At the ML-r2SCAN meta-GGA level, amorphous Si43S57 (remark: a learned potential made the glass) shows a total dielectric constant (electronic + ionic) of 5.72.
At the ML-r2SCAN meta-GGA level, (Nb2O5)0.613(BaO)0.387 glass (remark: a learned potential made the glass) shows a total dielectric constant (electronic + ionic) of 19.5.
According to ML-r2SCAN meta-GGA, Al0.75Hf0.16Si0.09O1.306N0.213 glass (remark: a learned potential made the glass) has a total dielectric constant (electronic + ionic) of 10.3.
At the ML-r2SCAN meta-GGA level, (SiO2)0.658(B2O3)0.242(P2O5)0.101 glass (remark: a learned potential made the glass) shows a total dielectric constant (electronic + ionic) of 3.82.
According to ML-r2SCAN meta-GGA, amorphous Nb14Sb5Se81 (remark: a learned potential made the glass) has a total dielectric constant (electronic + ionic) of 13.1.
At the ML-r2SCAN meta-GGA level, amorphous Hf51Sr28La21 oxide (remark: a learned potential made the glass) shows a total dielectric constant (electronic + ionic) of 18.0.
According to ML-r2SCAN meta-GGA, amorphous Y64Pb36 oxide (remark: a learned potential made the glass) has a total dielectric constant (electronic + ionic) of 19.5.
According to ML-r2SCAN meta-GGA, (Ta2O5)0.418(CaO)0.507(B2O3)0.075 glass (remark: a learned potential made the glass) has a total dielectric constant (electronic + ionic) of 15.0.
According to ML-r2SCAN meta-GGA, amorphous Zn57Ca43 oxide (remark: a learned potential made the glass) has a total dielectric constant (electronic + ionic) of 12.8.
According to ML-r2SCAN meta-GGA, amorphous Hf86Ba14 oxide (remark: a learned potential made the glass) has a total dielectric constant (electronic + ionic) of 17.6.
At the ML-r2SCAN meta-GGA level, Si65Te13S22 glass (at.%) (remark: a learned potential made the glass) shows a total dielectric constant (electronic + ionic) of 10.9.
According to ML-r2SCAN meta-GGA, (SnO2)0.66(GeO2)0.34 glass (remark: a learned potential made the glass) has a total dielectric constant (electronic + ionic) of 12.6.